Machine-learning estimates for materials that may not exist (not simulated directly).

compound  method  remark  result
Sn0.03125Ge0.96875/Ga0.9375Al0.0625As heterojunction, strained to MgS (001)  ML-HSE06 with spin–orbit coupling  this method failed a lab check  band offset CBM(Al0.0625Ga0.9375As) − CBM(Ge0.96875Sn0.03125) 0.11 eV
In0.25Al0.75As0.875Sb0.125/GaSb0.0625As0.9375 heterojunction, strained to GaSb (001)  ML-HSE06 with spin–orbit coupling  this method failed a lab check  band offset CBM(GaAs0.9375Sb0.0625) − CBM(In0.25Al0.75As0.875Sb0.125) -0.71 eV
Si0.0625Ge0.9375/Sn0.625Ge0.375 on Si(001)  ML-HSE06 with spin–orbit coupling  this method failed a lab check  band offset CBM(Sn0.625Ge0.375) − CBM(Si0.0625Ge0.9375) -0.27 eV
In0.125Ga0.875As0.6875Sb0.3125/Al0.9375Ga0.0625As0.5P0.375Sb0.125 heterojunction, strained to In0.625Ga0.375As0.4375P0.5625 (110)  ML-HSE06 with spin–orbit coupling  this method failed a lab check  band offset CBM(Al0.9375Ga0.0625As0.5P0.375Sb0.125) − CBM(In0.125Ga0.875As0.6875Sb0.3125) 0.26 eV
In0.125Ga0.875As0.25Sb0.75/GaP heterojunction, strained to InP (001)  ML-HSE06 with spin–orbit coupling  this method failed a lab check  band offset CBM(GaP) − CBM(In0.125Ga0.875As0.25Sb0.75) -0.22 eV
Al0.75Ga0.25As/In0.25Al0.25Ga0.5As on InAs0.375P0.625(001)  ML-HSE06 with spin–orbit coupling  this method failed a lab check  band offset CBM(In0.25Al0.25Ga0.5As) − CBM(Al0.75Ga0.25As) -0.37 eV
Mg0.8125Hg0.1875Se/InP heterojunction, strained to InAs (001)  ML-HSE06 with spin–orbit coupling  this method failed a lab check  band offset CBM(InP) − CBM(Hg0.1875Mg0.8125Se) -0.34 eV
Ga0.6875In0.3125P/Hg0.3125Zn0.25Cd0.4375S heterojunction, strained to InP (110)  ML-HSE06 with spin–orbit coupling  this method failed a lab check  band offset CBM(Hg0.3125Zn0.25Cd0.4375S) − CBM(In0.3125Ga0.6875P) -0.47 eV
AlSb0.5As0.5/In0.8125Ga0.1875As0.75Sb0.25 heterojunction, strained to InP (001)  ML-HSE06 with spin–orbit coupling  this method failed a lab check  band offset CBM(In0.8125Ga0.1875As0.75Sb0.25) − CBM(AlAs0.5Sb0.5) -0.93 eV
In0.25Ga0.75As/In0.1875Al0.6875Ga0.125As0.375Sb0.625 on MgSe0.375Te0.625(001)  ML-HSE06 with spin–orbit coupling  this method failed a lab check  band offset CBM(In0.1875Al0.6875Ga0.125As0.375Sb0.625) − CBM(In0.25Ga0.75As) 1.12 eV
In0.375Ga0.625As0.8125P0.1875/GaAs heterojunction, strained to GaAs (001)  ML-HSE06 with spin–orbit coupling  this method failed a lab check  band offset CBM(GaAs) − CBM(In0.375Ga0.625As0.8125P0.1875) 0.22 eV
GaAs/Ga0.9375Al0.0625As heterojunction, strained to Al0.25Ga0.75As (001)  ML-HSE06 with spin–orbit coupling  this method failed a lab check  band offset CBM(Al0.0625Ga0.9375As) − CBM(GaAs) 0.03 eV
AlSb0.125As0.875/Ga0.125In0.875P heterojunction, strained to GaAs (001)  ML-HSE06 with spin–orbit coupling  this method failed a lab check  band offset CBM(In0.875Ga0.125P) − CBM(AlAs0.875Sb0.125) -0.22 eV
In0.375Ga0.625As0.8125Sb0.1875/InP on InP(001)  ML-HSE06 with spin–orbit coupling  this method failed a lab check  band offset CBM(InP) − CBM(In0.375Ga0.625As0.8125Sb0.1875) 0.24 eV
In0.1875Al0.0625Ga0.75N/Ga0.9375Al0.0625N heterojunction, strained to Al0.0625Ga0.9375N (0001)  ML-HSE06 with spin–orbit coupling  this method failed a lab check  band offset CBM(Al0.0625Ga0.9375N) − CBM(In0.1875Al0.0625Ga0.75N) 0.52 eV
Ge/In0.5Al0.3125Ga0.1875P on Ge(110)  ML-HSE06 with spin–orbit coupling  this method failed a lab check  band offset CBM(In0.5Al0.3125Ga0.1875P) − CBM(Ge) 0.26 eV